Rough figures, taken from calculations and perturbed at random

crystal & symmetry & case & theory & remark & result \\
\hline
CdTe & F-43m & Fe migration by the interstitial mechanism, zinc-blende, charge +1, unpaired electrons: 3 & approximate DFT (r2SCAN) & The search reached its limit of time before it had tried every likely hop, so a lower path is likelier than usual & migration barrier (in all three dimensions) 0.34 eV \\
wurtzite zinc(II) oxide & P6$_3$mc, #186 & N substituting for O complexed with N substituting for O & approximate hybrid DFT (HSE06) & - & binding energy (positive if they attract) (N_O(+1) + N_O(+1) → N_O–N_O(+2)) 3.41 eV \\
zircon-type hafnium orthosilicate & - & Si on the Hf site complexed with a missing Hf atom & approximate hybrid DFT (HSE06) & Si_Hf–v_Hf(-4) may not be converged; v_Hf(-4) may not be converged & binding energy (positive if they attract) (Fermi level at the conduction band's bottom) -0.69 eV \\
zinc-blende InP & F-43m & Zn on In's site next to a vacancy of P & approximate hybrid DFT (HSE06) & - & binding energy (positive if they attract) (Zn_In(-1) + v_P(+1) → Zn_In–v_P(0)) 0.5 eV \\
rutile stannic oxide & - & N substituting for O complexed with Zn substituting for Sn & approximate hybrid DFT (HSE06) & - & binding energy (positive if they attract) (N_O(0) + Zn_Sn(-2) → N_O–Zn_Sn(-2)) -0.67 eV \\
zircon-type ZrSiO$_4$ & - & migration of the Hf interstitial, 2+ charge state & approximate DFT (r2SCAN) & In r2SCAN a form with the displaced host atom further from the guest, or the host further rearranged, lies up to 0.1 eV below the lowest compact form & migration barrier (along [0 0 1]) 0.32 eV \\
rutile (titania) & - & F substituting for O complexed with Mg substituting for Ti & approximate hybrid DFT (HSE06) & sensitive to the host's soft mode & binding energy (positive if they attract) (F_O(+1) + Mg_Ti(-2) → F_O–Mg_Ti(-1)) 0.61 eV \\
monoclinic zirconium dioxide & - & Al substituting for Zr complexed with C substituting for O & approximate hybrid DFT (HSE06) & the host may rearrange around C_O(+4) & binding energy (positive if they attract) (Al_Zr(-1) + C_O(+4) → Al_Zr–C_O(+3)) 2.91 eV \\